Estimated by a model fitted to DFT

Task: estimate the ML-estimated r2SCAN+rVV10 result for Hf-terminated SrHfO3 (010) covered by Rh (111) (remark: this method failed a lab check: a work of adhesion's change between two substrates).
Answer: work of interfacial separation per unit area 1.67 J m⁻²

Q: What does ML-estimated r2SCAN+rVV10 give for VN (100) on Cu3Al (001)?
A: The interface separation energy is 1.6 J m⁻².